At the ML-HSE06 + spin-orbit coupling level, the Ga0.6875In0.3125P–Al0.1875Ga0.8125As0.75Sb0.25 heterointerface, coherently strained to (001)-oriented GaAs (remark: this method failed a lab check) shows a hole barrier from the first layer into the second of -0.70 eV.